These calculated values have been blurred a little, so none is exact

## 4H-SiC in P63mc, interstitial O
approximate HSE06 results
ε(+1/0) above the valence band maximum: 0.83 eV

## baddeleyite (ZrO2), nearest-neighbor pair of a H atom at an interstitial site and a H interstitial
approximate HSE06 results
ε(+2/0) − E_V: 3.02 eV

## polar orthorhombic HfO2, N substituting for O with one Ta atom in place of a host Hf atom as its nearest neighbour
approximate HSE06 results
remark: the host may rearrange around N_O–Ta_Hf(+6); N_O–Ta_Hf(+6) may not be converged
transition level for +6/+4 relative to the VBM: 0.72 eV